Crystal & Symmetry & System & Functional & Upper cut-off frequency enclosing 50% of the integrated spectral thermal conductivity κ(ω) [cm-1] \\
\hline
Y2FeSbO7 & Imma & at 300 K & ML-r2SCAN+U & 66 \\
HfTa7Ni8Ge8 & F-43m & at 300 K & ML-DFT-r2SCAN & 54 \\
La3LuO6 & Cmmm, orthorhombic & evaluated at temperature T = 300 K & ML-DFT-r2SCAN & 47 \\
NaAlSeS & C2 & at 300 K & ML-r2SCAN+rVV10 & 42 \\
CuAl2AsS2 & I-4m2, tetragonal & evaluated at temperature T = 300 K & ML-DFT-r2SCAN & 45 \\
PtAl4O7 & Cmcm & at 300 K & ML-r2SCAN+U & 72 \\
ZnMnGa4Se8 & C2 & at 300 K & ML-r2SCAN+rVV10 & 37 \\
Ca3Si2SnO9 & P21, monoclinic & evaluated at temperature T = 300 K & ML-DFT-r2SCAN & 57 \\
LiGaTiGeO6 & P1 & at 300 K & ML-DFT-r2SCAN & 67 \\
Ba3Sr3Al2Sb6 & P21 & at 300 K & ML-r2SCAN+rVV10 & 28 \\
Cr20Si3Sn2S40 & Pban, orthorhombic & evaluated at temperature T = 300 K & ML-DFT-r2SCAN & 51 \\
Te7PbO22 & Cmcm & at 300 K & ML-DFT-r2SCAN & 62 \\
Ba3NbAs3O & P1 & at 300 K & ML-r2SCAN+rVV10 & 32 \\
BaCuTbSe3 & P2 & at 300 K & ML-DFT-r2SCAN & 34 \\
CaScGaTiO6 & Pc & at 300 K & ML-r2SCAN+U & 73 \\
Ba3Ta2ZnWO12 & P-1, triclinic & evaluated at temperature T = 300 K & ML-r2SCAN+U & 49 \\